Machine-learning estimates, not calculations

Mg occupying one Si site as a nearest neighbour of Si occupying one C site in 4H-SiC was studied in estimated HSE06 (remark: shallow levels aren't counted), where its transition level above valence band (+3/+2) equals 0.17 eV. La on the Hf sublattice adjacent to the Na-on-Hf substitution in o-HfO2 [Pca21] was studied in estimated HSE06 (remark: shallow levels aren't counted), where its transition level above valence band (-2/-4) equals 1.91 eV.